crystal & symmetry & method & shear modulus [GPa] \\
\hline
BaCu2Pd3 & P6/mmm & ML-r2SCAN+rVV10 & 46.4 \\
CaAl2(AsO4)2 & P-1 & ML-r2SCAN+U & 35.4 \\
Tl2CPbSi2Ca6 & P-31c & ML-r2SCAN+rVV10 & 30.6 \\
Sc4Mn4Au2C4N3 & P-3m1 & ML-DFT (r2SCAN) & 100 \\
Y6Al2Zn3Ni18 & Amm2 & ML-DFT (r2SCAN) & 59 \\
YScVN3 & P3m1 & ML-DFT (r2SCAN) & 151 \\
In5Ir5S16 & Cmm2 & ML-DFT (r2SCAN) & 39.6 \\
RbBi2O2 & I4/mmm & ML-r2SCAN+rVV10 & 14.4 \\
Ti4PbSiC2 & P-6m2 & ML-DFT (r2SCAN) & 99 \\
Ta2W3Pt & I-4 & ML-DFT (r2SCAN) & 111 \\
Ba2SrC & R-3m & ML-DFT (r2SCAN) & 6.4 \\
Y2ScGaN & P4/mmm & ML-DFT (r2SCAN) & 77 \\